Estimates, from a fitted model

Columns: ML-estimated Debye θ [K]; ML-estimated heat of formation [eV per atom]; ML-estimated volume per atom [Å³]
Sr<sub>2.9</sub>Ba<sub>0.1</sub>Ge<sub>2</sub>N<sub>2</sub> = 290, -0.76, 22.6
TaReSn = 248, -0.06, 18.74
KIrBi = 149, -0.17, 28.7
AuCu4Tb = 269, -0.32, 14.91
intermetallic ZrNdCr<sub>2</sub>Cd<sub>2</sub> = 247, -0.13, 20.5
DySbS = 258, -1.6, 23.6
Cr<sub>2</sub>IrC (chromium iridium carbide) = 459, -0.18, 10.80
K<sub>4</sub>TeSeO<sub>4</sub> = 237, -1.6, 21.7
ScC6 = 682, -0.06, 9.29
TaC2Pb2 = 174, 0.17, 18.27
Ce<sub>0.3</sub>La<sub>0.7</sub>Cu<sub>0.4</sub>Te<sub>2</sub> (cerium lanthanum copper telluride) = 201, -1.4, 29.8
Ca<sub>4</sub>Se<sub>2</sub>O = 336, -2.2, 23.0
intermetallic Sc<sub>2</sub>ZnSn<sub>2</sub>Ir<sub>5</sub> = 312, -0.73, 16.01
Rb<sub>3</sub>Er<sub>2</sub>F<sub>9</sub> (rubidium erbium fluoride) = 240, -3.8, 18.21
Y2Te3 = 207, -1.6, 33.5
Bi<sub>0.5</sub>Pt<sub>0.5</sub>S<sub>2</sub> (bismuth platinum sulfide) = 211, -0.33, 21.3
intermetallic Zr<sub>2</sub>Ni<sub>0.82</sub>Al<sub>0.18</sub> = 253, -0.38, 19.06
NaC<sub>12</sub>Cl<sub>13</sub> = 203, -0.21, 19.27
BaSbPd = 196, -1.0, 29.4
SrZr<sub>4</sub>Ge<sub>12</sub> (strontium zirconium germanide) = 382, -0.59, 18.95
Ba3RhSb5 = 186, -0.9, 32.4
Si<sub>4</sub>B<sub>2</sub>Ru<sub>9</sub> = 422, -0.44, 12.21
Mn2.62S0.04Au5Si2 = 198, -0.17, 15.95
ZnGaAs (zinc gallium arsenide) = 279, -0.22, 20.2
SrCr0.98Ni0.02FeAs2 = 252, -0.63, 19.94
Li<sub>3</sub>Ca<sub>4</sub>Cd<sub>2</sub>P<sub>5</sub> (lithium calcium cadmium phosphide) = 397, -1.0, 20.7
TiCu2Sn [Fm-3m] = 276, -0.24, 15.14
intermetallic Nb<sub>0.8</sub>Zr<sub>0.2</sub> = 237, -0.05, 19.01
Cu<sub>4</sub>SiN<sub>8</sub> = 351, 0.36, 12.22
Sr<sub>2</sub>CuTe<sub>0.17</sub>W<sub>0.83</sub>O<sub>6</sub> = 367, -2.5, 12.41
S0.96O0.04F6 = 150, -1.8, 13.71
SrAl0.97Ga0.03Ge = 253, -0.55, 25.2